ML-RPBE predicts that the tetragonal AcNi2SbAs (1 0 0) surface (space group #129) has an adsorption energy of H by RPBE of -0.44 eV.

ML-HSE06 + spin-orbit coupling gives the Ga0.8125In0.1875Sb/In0.1875Al0.8125As0.6875Sb0.3125 heterojunction grown on InP(110) (remark: this method failed a lab check) a hole barrier from the first layer into the second of 1.06 eV.